Estimated by a model fitted to DFT

According to ML-predicted r2SCAN+rVV10, FeNi(001)/BAs(100) (remark: this method failed a lab check: work of separation) has a work of separation of 3.58 J/m². At the ML-predicted r2SCAN+rVV10 level, the interface between AgMg(110) and TiSi(110) (remark: this method has passed no lab check, and failed one on pairs that react) shows a work of separation of 1.86 J/m².